Machine-learning estimates, not calculations

monoclinic HfO2 (P21/c), Na on Hf's site next to Nb on Hf's site by ML-estimated DFT-HSE06 (remark: shallow levels aren't counted) -> transition level ε(+/0) measured from the VBM 0.66 eV